Values estimated by a neural network for materials that may not exist

When CrCo₆S₃(001) surface in No. 11 is calculated with an ML model of the study of adsorption in HSE06 (starting from r2SCAN+rVV10's structures), the hybrid-DFT (HSE06) adsorption energy for *S is -0.37 eV.
When 1L ZrS₂ on a HfN(100) electrode is calculated with ML-r2SCAN+rVV10, the unrelaxed work of separation W_sep is 2.18 J/m2.
When SrMg₄O₅(001) surface in No. 59 is calculated with ML-r2SCAN meta-GGA, the valence band maximum below the vacuum level is 3.89 eV.
When Mo₂Te₃(001) surface in No. 11 is calculated with ML-r2SCAN meta-GGA, the electron work function is 4.52 eV.
When Pm on In's site in InAl7N8 in Cm is calculated with ML-HSE06 hybrid DFT (remark: further charges may be stable; 4f levels left out), the E(+1/0) - E_VBM is 0.40 eV.
When PuNpSc₁₀S₈ in No. 1 is calculated with ML-r2SCAN+rVV10, the compression modulus is 88 GPa.
When Rb₃Tm₄AgTe₈ in No. 9 is calculated with ML-r2SCAN meta-GGA, the clamped-ion permittivity ε_∞ computed with the r2SCAN functional is 6.58.
We ran ML-r2SCAN+rVV10 on the cubic KH(100)/rhombohedral InF₃(0001) interface (remark: this method failed a lab check) and found that its work of separation W_sep is 0.83 J/m2.